Crystal, Theory, Remark, Density [g/cm³]
"melt-quenched amorphous LaHfOxNy (La:Hf = 55:45, O:N = 20:80)", ML-r2SCAN+rVV10, a learned potential made the glass, 7.75
melt-quenched amorphous Sn0.79Al0.15Ge0.06O1.925, ML-r2SCAN+rVV10, a learned potential made the glass, 6.11
"melt-quenched amorphous SiAlOxNy (Si:Al = 66:34, O:N = 53:47)", ML-r2SCAN+rVV10, a learned potential made the glass, 2.89
"melt-quenched amorphous SiBZrOxNy (Si:B:Zr = 70:19:11, O:N = 67:33)", ML-r2SCAN+rVV10, a learned potential made the glass, 2.77
melt-quenched amorphous Al0.6As0.28S0.12, ML-r2SCAN+rVV10, a learned potential made the glass, 3.53
melt-quenched amorphous Ge0.47As0.18Sb0.05Te0.3, ML-r2SCAN+rVV10, a learned potential made the glass, 5.41
amorphous Zr17S77Te6, ML-r2SCAN+rVV10, a learned potential made the glass, 3.14
melt-quenched amorphous B0.2Te0.53S0.27, ML-r2SCAN+rVV10, a learned potential made the glass, 4.30
melt-quenched amorphous Hf0.65Al0.25Si0.1O1.875, ML-r2SCAN+rVV10, a learned potential made the glass, 7.52
a-W0.53Sc0.09Zr0.07B0.31, ML-DFT-r2SCAN, a learned potential made the glass, 13.13
amorphous Te84Al16 oxide, ML-r2SCAN+rVV10, a learned potential made the glass, 5.26
melt-quenched amorphous Al0.81Si0.1La0.09O1.55, ML-r2SCAN+rVV10, a learned potential made the glass, 3.47
a-W0.77Al0.23, ML-DFT-r2SCAN, a learned potential made the glass, 15.40
amorphous La94Ir6 oxide, ML-r2SCAN+rVV10, a learned potential made the glass, 6.34
"melt-quenched amorphous HfTiOxNy (Hf:Ti = 66:34, O:N = 92:8)", ML-r2SCAN+rVV10, a learned potential made the glass, 7.86
a-Fe0.63Co0.28B0.09, ML-DFT-r2SCAN, a learned potential made the glass, 7.83
amorphous Sn80Si13Ir7 oxide, ML-r2SCAN+rVV10, a learned potential made the glass, 6.10
melt-quenched amorphous Bi0.49La0.46Te0.05O1.525, ML-r2SCAN+rVV10, a learned potential made the glass, 7.08
amorphous Zr83B17, ML-DFT-r2SCAN, a learned potential made the glass, 6.34
melt-quenched amorphous Bi0.68W0.32O1.98, ML-r2SCAN+rVV10, a learned potential made the glass, 7.73
a-Zr0.62Mo0.17Co0.11Al0.1, ML-DFT-r2SCAN, a learned potential made the glass, 6.93
a-Co0.42Fe0.41B0.17, ML-DFT-r2SCAN, a learned potential made the glass, 7.91
a-Ni0.84B0.16, ML-DFT-r2SCAN, a learned potential made the glass, 8.59
melt-quenched amorphous Zn0.53Sc0.47O1.235, ML-r2SCAN+rVV10, a learned potential made the glass, 4.68